# A fitted model's guesses for possibly hypothetical materials (not calculations)

Calculations on cubic Al (111) deposited on tetragonal Ga₂Te₅ (100) with ML-r2SCAN+rVV10 with HSE06 band edges (remark: this method failed a lab check) yield an n-type Schottky barrier height of 0.68 eV. Calculations on orthorhombic ZrGe₂ (010) deposited on cubic MgSe₂ (100) with ML-r2SCAN+rVV10 with HSE06 band edges (remark: this method failed a lab check) yield an n-type Schottky barrier height of 1.43 eV. With ML-r2SCAN+rVV10 with HSE06 band edges, we obtain for rhombohedral Bi (0001) deposited on tetragonal AlInP₂ (100) [zincblende (110)] (remark: this method failed a lab check) an n-type Schottky barrier height of 1.15 eV. Calculations on cubic Al (110) deposited on cubic GaP (100) with ML-r2SCAN+rVV10 with HSE06 band edges (remark: this method failed a lab check) yield an n-type Schottky barrier height of 1.43 eV. Calculations on P63/mmc Zr3Al3C5(0001) on Pnma Tl2BeF4(001) with ML-r2SCAN+rVV10 with HSE06 band edges (remark: this method failed a lab check) yield an n-type Schottky barrier height of 1.27 eV. With ML-r2SCAN+rVV10 with HSE06 band edges, we obtain for Cmcm LaRh(010) on F-43m BeTe(100), fit 2 (remark: this method failed a lab check) an n-type Schottky barrier height of 1.31 eV. With ML-r2SCAN+rVV10 with HSE06 band edges, we obtain for I-4 Ni3P(110) on I-42d CuGaS2(110), fit 2 (remark: this method failed a lab check) an n-type Schottky barrier height of 1.22 eV. With ML-r2SCAN+rVV10 with HSE06 band edges, we obtain for TiSi₂ (001) (Cmcm) deposited on cubic NaCl (110) (remark: this method failed a lab check) an n-type Schottky barrier height of 2.50 eV. With ML-r2SCAN+rVV10 with HSE06 band edges, we obtain for tetragonal Pt₂Si (100) deposited on TiO₂ (100) (P4₂/mnm) (remark: this method failed a lab check) an n-type Schottky barrier height of 0.53 eV. With ML-r2SCAN+rVV10 with HSE06 band edges, we obtain for hexagonal TaB₂ (101̄1) deposited on orthorhombic MgSiN₂ (010) (remark: this method failed a lab check) an n-type Schottky barrier height of 2.72 eV. With ML-r2SCAN+rVV10 with HSE06 band edges, we obtain for hexagonal LaGa₂ (101̄2) deposited on monoclinic BiVO₄ (010) (remark: this method failed a lab check) an n-type Schottky barrier height of 0.22 eV. With ML-r2SCAN+rVV10 with HSE06 band edges, we obtain for Fm-3m ZrN(100) on Fm-3m NdN(100) (remark: this method failed a lab check; 4f levels left out) an n-type Schottky barrier height of -0.53 eV. Calculations on cubic Pt (111) deposited on orthorhombic GeSe (100) with ML-r2SCAN+rVV10 with HSE06 band edges (remark: this method failed a lab check) yield an n-type Schottky barrier height of 0.61 eV. With ML-r2SCAN+rVV10 with HSE06 band edges, we obtain for P-6m2 TaN(10-10) on I-42d CuGaS2(110) (remark: this method failed a lab check) an n-type Schottky barrier height of 1.32 eV. With ML-r2SCAN+rVV10 with HSE06 band edges, we obtain for hexagonal YCu₅ (0001) deposited on cubic Ge (111) (remark: this method failed a lab check) an n-type Schottky barrier height of 0.60 eV. Calculations on tetragonal Hf₂Ge (211) deposited on cubic MgO (100) with ML-r2SCAN+rVV10 with HSE06 band edges (remark: this method failed a lab check) yield an n-type Schottky barrier height of 2.52 eV.